Estimates for ideal, clean interfaces

Calculations on Cmcm YGe3(021) on I-42d MgGeAs2(100) with ML-r2SCAN+rVV10 (remark: this method failed a lab check: work of separation) yield a work of separation of 1.2 J/m^2.
Calculations on Pnma Co2Si(100) on P4/mbm Hf3Ge2(100) with ML-r2SCAN+rVV10 yield a work of separation of 5.5 J/m^2.
With ML-r2SCAN+rVV10, we obtain for a H-phase Ti2AlN(10-10)/hexagonal Hf2S(10-10) junction a work of separation of 1.5 J/m^2.
With ML-r2SCAN+rVV10, we obtain for a tetragonal NbP(103)/hexagonal Ti2InN(10-10) junction a work of separation of 1.9 J/m^2.
With ML-r2SCAN+rVV10, we obtain for a β-Ta2N(11-2-1)/cubic InAs(110) junction (remark: this method failed a lab check: work of separation) a work of separation of 2.2 J/m^2.
With ML-r2SCAN+rVV10, we obtain for a cubic Mg2Si(111)/tetragonal SnO(001) junction a work of separation of 0.5 J/m^2.
With ML-r2SCAN+rVV10, we obtain for a hexagonal SrPd5(11-21)/rhombohedral La2GeI2(0001) junction (remark: this method failed a lab check: work of separation) a work of separation of 0.7 J/m^2.
With ML-r2SCAN+rVV10, we obtain for R3m NiS(02-21) on I4/mmm Na2HgO2(110) (remark: this method failed a lab check: work of separation) a work of separation of 0.6 J/m^2.
With ML-r2SCAN+rVV10, we obtain for an orthorhombic Ru5Si3(010)/half-Heusler YNiSb(110) junction (remark: this method failed a lab check: work of separation) a work of separation of 2.9 J/m^2.
With ML-r2SCAN+rVV10, we obtain for a L12 ThRh3(110)/CrB-type TaB(010) junction a work of separation of 5.7 J/m^2.
With ML-r2SCAN+rVV10, we obtain for a rhombohedral Sr2NI(0001)/trigonal CaMg2Sb2(0001) junction a work of separation of 0.2 J/m^2.
With ML-r2SCAN+rVV10, we obtain for a loellingite FeAs2(010)/TiO2(112) [I4_1/amd] junction a work of separation of 1.2 J/m^2.